Surrogate-model predictions

* bixbyite In₂O₃ (Ia3̄), pair made of Li at an interstitial site and interstitial O: estimated HSE06 Eb (> 0 is attractive) for EF at the CBM 1.27 eV
* CuAu-type In₀.₅Ga₀.₅As, pair made of a Mg atom occupying an In lattice site and a Ta atom occupying a Ga lattice site, ordered alloy structure: ML-HSE06 Eb (> 0 is attractive) for Mg_{In} (q = -1) + Ta_{Ga} (q = +2) ⇌ (Mg_{In}-Ta_{Ga}) (q = +1) 0.48 eV
* rutile SnO2 (P42/mnm), Hf on Sn's site next to Na on Sn's site: ML-HSE06 Eb (> 0 is attractive) for neutral pair from neutral constituents 0.78 eV
* wurtzite ZnO, pair made of a C atom occupying an O lattice site and a Lu atom occupying a Zn lattice site: surrogate HSE06 Eb (> 0 is attractive) for C_{O} (q = +3) + Lu_{Zn} (q = +1) ⇌ (C_{O}-Lu_{Zn}) (q = +4) -0.89 eV
* wurtzite GaN (P63mc), Ge on Ga's site next to Zr on Ga's site: ML-HSE06 Eb (> 0 is attractive) for Ge_{Ga} (q = +1) + Zr_{Ga} (q = +1) ⇌ (Ge_{Ga}-Zr_{Ga}) (q = +2) -0.42 eV
* zircon-type HfSiO₄, pair made of a C atom occupying an O lattice site and a La atom occupying a Hf lattice site: surrogate HSE06 Eb (> 0 is attractive) for C_{O} (q = -2) + La_{Hf} (q = -1) ⇌ (C_{O}-La_{Hf}) (q = -3) -0.88 eV
* monoclinic HfO₂ (P2₁/c), pair made of an Al atom occupying a Hf lattice site and the Hf vacancy: ML-estimated HSE06 Eb (> 0 is attractive) for Al_{Hf} (q = -1) + V_{Hf} (q = -4) ⇌ (Al_{Hf}-V_{Hf}) (q = -5) -0.01 eV
* diamond cubic Si, pair made of a single vacancy and Cu at an interstitial site: estimated HSE06 Eb (> 0 is attractive) for EF at the CBM 1.92 eV
* ZB GaAs, pair made of an O atom occupying an As lattice site and an Y atom occupying a Ga lattice site: ML-predicted HSE06 Eb (> 0 is attractive) for O_{As} (q = -1) + Y_{Ga} (q = 0) ⇌ (O_{As}-Y_{Ga}) (q = -1) 1.14 eV
* argutite (GeO₂), pair made of a Be atom occupying a Ge lattice site and C at an interstitial site: estimated HSE06 Eb (> 0 is attractive) for neutral pair from neutral constituents 6.56 eV
* GaSb-I, pair made of a La atom occupying a Ga lattice site and a Re atom occupying a Ga lattice site: ML-predicted HSE06 Eb (> 0 is attractive) for La_{Ga} (q = 0) + Re_{Ga} (q = +2) ⇌ (La_{Ga}-Re_{Ga}) (q = +2) 0.11 eV
* alpha-quartz SiO2 (P3221), Si on O's site next to Zn on Si's site: surrogate HSE06 Eb (> 0 is attractive) for Si_{O} (q = +2) + Zn_{Si} (q = 0) ⇌ (Si_{O}-Zn_{Si}) (q = +2) 7.84 eV
* 4H-SiC (P63mc), Ga on Si's site next to Mg on C's site: ML-estimated HSE06 Eb (> 0 is attractive) for Ga_{Si} (q = -1) + Mg_{C} (q = 0) ⇌ (Ga_{Si}-Mg_{C}) (q = -1) 0.59 eV
* monoclinic Ga₂O₃, pair made of a C atom occupying an O lattice site and Cu at an interstitial site: surrogate HSE06 Eb (> 0 is attractive) for C_{O} (q = +2) + Cuᵢ (q = +1) ⇌ (C_{O}-Cuᵢ) (q = +3) -0.01 eV
* sinoite (Si₂N₂O), pair made of a Fe atom occupying a Si lattice site and a Na atom occupying a Si lattice site: ML-HSE06 Eb (> 0 is attractive) for Fe_{Si} (q = 0) + Na_{Si} (q = +1) ⇌ (Fe_{Si}-Na_{Si}) (q = +1) 0.95 eV
* wurtzite AlN, pair made of an I atom occupying a N lattice site and H at an interstitial site: surrogate HSE06 Eb (> 0 is attractive) for I_{N} (q = +2) + Hᵢ (q = -1) ⇌ (I_{N}-Hᵢ) (q = +1) 1.77 eV
* 2H-MoS₂, pair made of a Be atom occupying a Mo lattice site and a Ga atom occupying a Mo lattice site: estimated HSE06 Eb (> 0 is attractive) for neutral pair from neutral constituents 0.82 eV
* alpha-Al₂O₃ (R3̄c), pair made of an As atom occupying an O lattice site and a Ga atom occupying an Al lattice site: ML-estimated HSE06 Eb (> 0 is attractive) for As_{O} (q = +2) + Ga_{Al} (q = 0) ⇌ (As_{O}-Ga_{Al}) (q = +2) 0.44 eV
* ZnGaInO₄ (P2/m), pair made of a Ga antisite on the O site and the Ga vacancy, ordered alloy structure: surrogate HSE06 Eb (> 0 is attractive) for neutral pair from neutral constituents 6.88 eV
* ordered Hf₀.₅Zr₀.₅O₂ (Pc), pair made of a Be atom occupying a Hf lattice site and a Fe atom occupying a Zr lattice site, ordered alloy structure: estimated HSE06 Eb (> 0 is attractive) for Be_{Hf} (q = 0) + Fe_{Zr} (q = 0) ⇌ (Be_{Hf}-Fe_{Zr}) (q = 0) 0.84 eV
* α-Ge, pair made of a substitutional Cr atom and a substitutional P atom: estimated HSE06 Eb (> 0 is attractive) for Cr_{Ge} (q = 0) + P_{Ge} (q = +1) ⇌ (Cr_{Ge}-P_{Ge}) (q = +1) 0.25 eV
* monoclinic ZrO₂, pair made of a Nb atom occupying a Zr lattice site and K at an interstitial site: ML-HSE06 Eb (> 0 is attractive) for EF at midgap -0.02 eV
* cubic diamond (C), pair made of a substitutional P atom and Li at an interstitial site: ML-predicted HSE06 Eb (> 0 is attractive) for EF at the CBM 2.37 eV
* wurtzite BeO, pair made of a Li atom occupying a Be lattice site and a Te atom occupying an O lattice site: surrogate HSE06 Eb (> 0 is attractive) for Li_{Be} (q = 0) + Te_{O} (q = +4) ⇌ (Li_{Be}-Te_{O}) (q = +4) 3.54 eV